Rough figures, taken from calculations and perturbed at random

compound & space group & system & functional & remark & result \\
\hline
diamond cubic Si & - & As_Si-Cl_i associate & approximate DFT-HSE06 & - & binding energy of the complex for neutral pair from neutral constituents (isolated defects minus complex) 0.81 eV \\
monoclinic HfO2 & P21/c, No. 14 & Ta_Hf-H_i associate & approximate DFT-HSE06 & - & binding energy of the complex for (Ta_Hf-H_i)[0] formed from Ta_Hf[+] + H_i[-] (isolated defects minus complex) 0.7 eV \\
baddeleyite (ZrO2) & - & Y_Zr-F_i associate & approximate DFT-HSE06 & Y_Zr–F_i(0) can rearrange into a lower defect; the host may rearrange around Y_Zr–F_i(0); Y_Zr–F_i can rearrange into a lower defect; the host may rearrange around F_i(0); F_i can rearrange into a lower defect & binding energy of the complex for neutral pair from neutral constituents (isolated defects minus complex) 2.02 eV \\
4H-SiC & P63mc, No. 186 & Al_Si-Va_C associate & approximate DFT-HSE06 & - & binding energy of the complex for (Al_Si-Va_C)[+] formed from Al_Si[-] + Va_C[2+] (isolated defects minus complex) 1.69 eV \\